Approximate values: calculated results with some random noise added.

The approximate r2SCAN with HSE06 band edges value of the hole barrier for Os/AlN(0001) (remark: this method failed its lab check) is about 2.0 eV.
For reference, the approximate r2SCAN with HSE06 band edges hole barrier for ScPd₂Ga/InAlP₂(001) (remark: this method failed its lab check) is about 1.04 eV.
Evaluating the hole barrier for the In₀.₈La₀.₂O₁.₅/4H-SiC heterojunction (remark: a learned potential made the glass) with approximate r2SCAN with hybrid band edges gives about 2.41 eV.
With exchange and correlation described by approximate r2SCAN with HSE06 band edges, the hole barrier for Zr3In on Ge(001) (remark: this method failed its lab check) is 0.21 eV.
This section concerns MoNi₃/3C-SiC(100) (remark: this method failed its lab check), whose hole barrier in approximate r2SCAN with HSE06 band edges is 1.07 eV.
The approximate r2SCAN with HSE06 band edges number for the hole barrier of LaPt₂/CdZnTe₂(001) (remark: this method failed its lab check) is 0.9 eV.
According to approximate r2SCAN with hybrid band edges, the hole barrier for the Sc₀.₇Er₀.₃O₁.₅/GaN heterojunction (remark: a learned potential made the glass; 4f levels left out) equals 0.71 eV.
Result for WGe₂/SiGe(100), approximate r2SCAN with HSE06 band edges level, hole barrier: 0.24 eV.
Property: hole barrier; system: Pd/ZnSe(001) (remark: this method failed a lab check: a barrier's change between two contacts on one III–V crystal; this method failed a lab check: a barrier's change between two nitrides or other such compounds on Si or Ge); approximate r2SCAN with HSE06 band edges value: about 1.58 eV.
Property: hole barrier; system: IrSi on AlN(10-10) (remark: this method failed its lab check); approximate r2SCAN with HSE06 band edges value: about 3.2 eV.
Q: What is the approximate r2SCAN+rVV10 with HSE06 band edges hole barrier for monolayer WSSe (S side down) on Pd(111) (remark: this method failed a lab check: a barrier's change between two contacts, against spectra)? A: about 0.79 eV.
Approximate r2SCAN with HSE06 band edges puts the hole barrier for GdSi/AlP(001) (remark: this method failed a lab check: a barrier's change between two contacts on one III–V crystal; this method failed a lab check: a barrier's change between two nitrides or other such compounds on Si or Ge; 4f levels left out) at about 2.15 eV.
The short answer is that the approximate r2SCAN+rVV10 with HSE06 band edges hole barrier for HoTl(110) on top of SnO₂(100) (remark: this method failed a lab check: a barrier's change between two metals on one substrate; 4f levels left out) is 3.3 eV.
In the case of Sr₅Ge₃/GaAs(100) (remark: this method failed its lab check), the hole barrier from approximate r2SCAN with HSE06 band edges is 1.09 eV.
